Within ML-r²SCAN, HgO in P212121 is found to have a shear wave velocity of 1.12 km/s. Within ML-r²SCAN, Y5Al2Fe2Si5Sn in No. 225 is found to have a shear wave velocity of 3.5 km/s. Within ML-r²SCAN, Nb3NiBiC2 in No. 63 is found to have a shear wave velocity of 2.6 km/s. Nd2Pd2O7 in Fd-3m was studied in ML-r²SCAN, where its shear wave velocity equals 3.5 km/s. PdCuB3 in No. 15 was studied in ML-r²SCAN, where its shear wave velocity equals 3.2 km/s. Within ML-r²SCAN, Sc30Sb2As25P3 in C2/m is found to have a shear wave velocity of 3.5 km/s. Within ML-r²SCAN, Ni6PtGa in No. 12 is found to have a shear wave velocity of 2.7 km/s. RbHg2S2Cl3O4 in Cmc21 was studied in ML-r2SCAN+rVV10, where its shear wave velocity equals 1.3 km/s. ErPdAs in Pnma was studied in ML-r²SCAN, where its shear wave velocity equals 2.3 km/s. Within ML-r²SCAN, Mg4Pd3Ag in No. 166 is found to have a shear wave velocity of 2.2 km/s. Within ML-r2SCAN+rVV10, C2H7O8NbSr in No. 14 is found to have a shear wave velocity of 2.5 km/s. HfZrFe2Al4 in No. 38 was studied in ML-r²SCAN, where its shear wave velocity equals 3.4 km/s. YNiAu2 in No. 63 was studied in ML-r²SCAN, where its shear wave velocity equals 1.8 km/s. Within ML-r²SCAN, Sc2Co2Al3 in No. 12 is found to have a shear wave velocity of 3.8 km/s. Ni3Bi2 in No. 72 was studied in ML-r²SCAN, where its shear wave velocity equals 1.6 km/s. Within ML-r2SCAN+rVV10, Ba3ScP3 in No. 5 is found to have a shear wave velocity of 2.1 km/s.